Estimated by a model fitted to DFT

Within estimated HSE06 hybrid DFT, a defect pair of a manganese interstitial defect and substitutional sulfur in c-Si is found to have a binding energy (positive if they attract) (S_Si(+1) + Mn_i(+1) → S_Si–Mn_i(+2)) of 0.78 eV.
Within ML-HSE06 hybrid DFT, a defect pair of a titanium-for-gallium substitution and a scandium-for-gallium substitution in zinc-blende GaAs is found to have a binding energy (positive if they attract) (Sc_Ga(0) + Ti_Ga(0) → Sc_Ga–Ti_Ga(0)) of 0.04 eV.
A defect pair of a niobium-for-titanium substitution and a sodium-for-titanium substitution in anatase TiO2 was studied in ML-HSE06 hybrid DFT, where its binding energy (positive if they attract) (between neutral defects) equals 2.68 eV.
Within ML-estimated HSE06 hybrid DFT, a defect pair of a potassium interstitial defect and a cadmium-for-zinc substitution in ZnGaInO4 [P2/m] (ordered alloy structure) is found to have a binding energy (positive if they attract) (Cd_Zn(0) + K_i(+1) → Cd_Zn–K_i(+1)) of 0.09 eV.
A defect pair of a vanadium-for-carbon substitution and an aluminum-for-silicon substitution in 4H-SiC was studied in ML-predicted HSE06 hybrid DFT, where its binding energy (positive if they attract) (Fermi level at the valence band's top) equals 1.34 eV.
Li on Si's site next to Li on Si's site in α-quartz SiO2 [P3221] was studied in ML-estimated HSE06 hybrid DFT, where its binding energy (positive if they attract) (between neutral defects) equals 4.39 eV.
Within ML-predicted HSE06 hybrid DFT, a defect pair of a zinc-for-aluminum substitution and a rhenium-for-aluminum substitution in α-Al2O3 [R-3c] is found to have a binding energy (positive if they attract) (between neutral defects) of 4.28 eV.
A defect pair of a germanium-for-indium substitution and an arsenic-for-indium substitution in bixbyite In2O3 was studied in surrogate HSE06 hybrid DFT, where its binding energy (positive if they attract) (Fermi level at mid-gap) equals -0.34 eV.
A defect pair of an iron-for-hafnium substitution and an aluminum-for-hafnium substitution in monoclinic HfO2 was studied in estimated HSE06 hybrid DFT, where its binding energy (positive if they attract) (between neutral defects) equals 0.67 eV.
A defect pair of a cobalt interstitial defect and an indium-for-aluminum substitution in wurtzite AlN was studied in ML-predicted HSE06 hybrid DFT, where its binding energy (positive if they attract) (between neutral defects) equals 0.24 eV.
Within ML-HSE06 hybrid DFT, a defect pair of a vacant zirconium site and an yttrium-for-hafnium substitution in ordered Hf0.5Zr0.5O2 [Pc] (ordered alloy structure) is found to have a binding energy (positive if they attract) (Y_Hf(+1) + v_Zr(0) → Y_Hf–v_Zr(+1)) of 1.2 eV.
Within surrogate HSE06 hybrid DFT, a defect pair of a calcium-for-gallium substitution and an arsenic-for-oxygen substitution in beta-Ga2O3 [C2/m] is found to have a binding energy (positive if they attract) (As_O(+2) + Ca_Ga(-1) → As_O–Ca_Ga(+1)) of 1.18 eV.
A defect pair of an oxygen interstitial defect and an aluminum-for-boron substitution in h-BN was studied in ML-predicted HSE06 hybrid DFT, where its binding energy (positive if they attract) (Fermi level at the conduction band's bottom) equals 0.81 eV.
Within ML-predicted HSE06 hybrid DFT, a defect pair of a tin-for-indium substitution and a sodium-for-indium substitution in zinc-blende InP is found to have a binding energy (positive if they attract) (Fermi level at mid-gap) of 0.61 eV.
Within ML-estimated HSE06 hybrid DFT, As on C's site next to Te on C's site in C [Fd-3m] is found to have a binding energy (positive if they attract) (As_C(+1) + Te_C(0) → As_C–Te_C(+1)) of -0.43 eV.
Within ML-estimated HSE06 hybrid DFT, Ba on Mo's site next to Se on S's site in 2H-MoS2 [P63/mmc] is found to have a binding energy (positive if they attract) (Ba_Mo(0) + Se_S(0) → Ba_Mo–Se_S(0)) of 0.2 eV.
Within ML-HSE06 hybrid DFT, a defect pair of the gallium self-interstitial and an iron-for-gallium substitution in wurtzite GaN is found to have a binding energy (positive if they attract) (Fermi level at the valence band's top) of 1.03 eV.
A defect pair of a tungsten-for-zirconium substitution and an aluminum-for-zirconium substitution in monoclinic ZrO2 [P2_1/c] was studied in estimated HSE06 hybrid DFT, where its binding energy (positive if they attract) (Al_Zr(-1) + W_Zr(+1) → Al_Zr–W_Zr(0)) equals 0.41 eV.
Within ML-HSE06 hybrid DFT, Hf on Ge's site next to Sr on Ge's site in α-quartz GeO2 [P3121] is found to have a binding energy (positive if they attract) (Hf_Ge(0) + Sr_Ge(0) → Hf_Ge–Sr_Ge(0)) of 0.91 eV.
A defect pair of a zirconium-for-tin substitution and an iron-for-tin substitution in rutile SnO2 was studied in ML-predicted HSE06 hybrid DFT, where its binding energy (positive if they attract) (between neutral defects) equals 0.17 eV.